Rough figures, taken from calculations and perturbed at random

According to approximate HSE, a complex of substitutional vanadium on the Si site and substitutional S on the C site in 4H-CSi has a binding energy Eb (isolated defects minus complex) for S_C^{2+} + vanadium_Si^{1-} -> (S_C–vanadium_Si)^{1+} of 1.85 eV.
According to approximate HSE06, the 1NN complex of substitutional Sn on the Ga site with Be occupying one Ga site in wurtzite GaN has a binding energy (attraction positive) for Be_Ga(-1) + Sn_Ga(+1) → Be_Ga–Sn_Ga(0) of 0.85 eV.
According to approximate HSE06, aluminum substituting for hafnium in Hf0.5Zr0.5O2 in hafnia's polar orthorhombic form, with Hf and Zr in alternate (001) planes has a transition level above valence band (0/-1) of 1.42 eV.
According to approximate HSE06, the 1NN complex of Zr occupying one Ga site with the N-on-O substitution in β-Ga2O3 has a binding energy (positive if they attract) (Fermi level at the conduction band's bottom) of 0.24 eV.
At the approximate HSE06 level, Ca on Zr's site next to Ga on Zr's site in monoclinic ZrO2 (remark: the host may rearrange around Ca_Zr–Ga_Zr(+1); a lower state of Ca_Zr–Ga_Zr(+1) may be missing; the host may rearrange around Ca_Zr–Ga_Zr(0)) shows a thermodynamic charge transition level (+1/0) from the valence band of 0.27 eV.
According to approximate HSE06, Ti on the Hf sublattice directly beside one S atom in place of a host O atom in monoclinic HfO2 has a binding energy (Fermi level at the conduction band's bottom) of 0.69 eV.
At the approximate HSE06 level, the F_O-V_O complex in hexagonal La2O3 (remark: a level of F_O(0) may be missing) shows a binding energy for all-neutral constituents of 0.24 eV.
At the approximate HSE06 level, a nearest-neighbor pair of a Mg atom occupying a B site and C on the B site in BN (F-43m) shows a transition level above valence band (0/-2) of 5.84 eV.
At the approximate HSE06 level, a complex of Al on the Si site and an As_Si substitution in alpha-quartz SiO2 (P3221) shows a +1/0 ionization level above the VBM of 0.52 eV.
According to approximate HSE06, interstitial Na [+1] in InGaZnO4 (ordered crystalline) has a migration barrier (along [0 1 0]) of 0.9 eV.
According to approximate HSE06, substitutional Si on the Al sublattice next to the O vacancy in θ-Al2O3 has a binding energy (positive if they attract) (Si_Al(-1) + v_O(0) → Si_Al–v_O(-1)) of 1.15 eV.
According to approximate HSE06, a complex of substitutional fluorine on the oxygen sublattice and nitrogen in place of one oxygen atom in bixbyite In2O3 has an energy gain upon F_O(+1) + N_O(-1) → F_O–N_O(0) of 0.94 eV.
At the approximate HSE06 level, interstitial hydrogen beside nitrogen substituting for oxygen in bixbyite Sc2O3 (remark: N_O–H_i(+5) may not be converged) shows a +5/+3 transition level relative to the CBM (downward) of 4.62 eV.
According to approximate HSE06, one Bi atom in place of a host Si atom in the first coordination shell of an interstitial H atom in silicon has a binding energy with pair and constituents neutral of 1.58 eV.
At the approximate HSE06 level, substitutional fluorine on the oxygen sublattice next to nitrogen on the oxygen site in rutile GeO2 shows a binding energy (positive if they attract) (F_O(+1) + N_O(0) → F_O–N_O(+1)) of 0.16 eV.
At the approximate HSE06 level, the nearest-neighbour configuration of interstitial H and Re on the W sublattice in 2H-WSe2 (remark: the donor level of Re_W is probably too deep) shows a pair binding energy at total charge +1 of 0.38 eV.
At the approximate HSE06 level, the Si-on-C substitution paired with B at a site normally held by C at nearest-neighbour distance in C (Fd-3m) shows a binding energy (positive if they attract) (B_C(-1) + Si_C(0) + h⁺ → B_C–Si_C(0)) of 0.1 eV.
At the approximate HSE06 level, the As_Te-Ga_Cd complex in zinc-blende CdTe (remark: the host may rearrange around As_Te(+1)) shows a binding energy with the Fermi level at the valence band's top of 0.5 eV.
According to approximate r2SCAN, interstitially diffusing B in TiSi2 (C54) has an activation energy for migration (along [1 1 0]) of 1.72 eV.
According to approximate HSE06, a Mg_Al substitution next to N on the O site in rhombohedral LaAlO3 (remark: Mg_Al–N_O(+1) has rearranged away from the named sites; the host may rearrange around Mg_Al–N_O(+1)) has a transition level for +2/+1 relative to the VBM of 1.43 eV.
According to approximate HSE06, the Hf_Y substitutional defect immediately neighbouring Ge occupying one Y site in cubic Y2O3 has a reaction energy gain for Ge_Y(+1) + Hf_Y(+1) → Ge_Y–Hf_Y(+2) of 0.56 eV.
According to approximate HSE06, the first-neighbour pair formed by a single H interstitial and Ge occupying one Si site in beta-Si3N4 (P63/m) (remark: some electrons of Ge_Si–H_i(-3) may be the host's own) has a pair binding energy for a Fermi level at the conduction band's bottom of -1.31 eV.
According to approximate HSE06, the Sc-on-Al substitution as a nearest neighbour of substitutional Sc on the Al site in wurtzite AlN (P63mc) has a 0/-1 level below the conduction band minimum of 0.24 eV.
At the approximate HSE06 level, As on the Ge site paired with a Ga atom occupying a Ge site in diamond-cubic Ge (Fd-3m) shows a neutral-state association energy of 1.33 eV.
At the approximate HSE06 level, the Cl_O-V_Zn complex in wurtzite ZnO (P63mc) shows a pair binding energy at total charge -1 of 2.05 eV.
According to approximate r2SCAN, migration of interstitial Zn in BeO (P63mc) (wurtzite, charge +2) has a migration barrier (within the (0 0 1) plane) of 0.51 eV.